Estimates from a network trained on simulations for possibly hypothetical materials

Mn2Zr5O12 [P-1], N on O's site, in the growth that favours it most; ML-r²SCAN with HSE06 band edges (remark: further charges may be stable); midgap formation energy: 1.32 eV
InAgGe₂Pd₂S₈ [P1̄]; ML-HSE06; clamped-ion dielectric permittivity ε(∞): 6.86
Zn8Mg [I4/mmm]; ML-GGA-PBEsol; enthalpy of formation: -0.01 eV/atom
Ti2ICl5 [Amm2]; ML-r²SCAN+U+rVV10; me*: 9.0 m0
PbY₂O₅ [Pnma], Hᵢ defect; an ML model of the study of a defect (r²SCAN, against HSE06's band edges) (remark: further charges may be stable); ΔHf of the defect at EF = E_VBM + Eg/2 in its most favorable growth limit: 0.04 eV
GaVMoO₆ [C2]; ML-r²SCAN+U; effective mass of a hole (m*h): 5.8 m0
Ca₆Zn₂₁Pt₄Au₈ (1 0 0) [Immm]; ML-r²SCAN; electron work function: 3.87 eV
CuZn₂O₃ (2 0 1) [C2/m], from the bulk band edges; ML-HSE06; E_vac − E_VBM: 6.07 eV